Estimates for ideal, clean interfaces

Task: estimate the estimated r2SCAN+rVV10 result for trigonal La₂O₃(0001)/rhombohedral CrCl₃(0001).
Answer: work of separation per unit area 0.27 J/m2

Q: What does estimated r2SCAN+rVV10 give for orthorhombic SrCO₃(001)/orthorhombic Ge₂ON₂(100)?
A: The work of separation per unit area is 1.62 J/m2.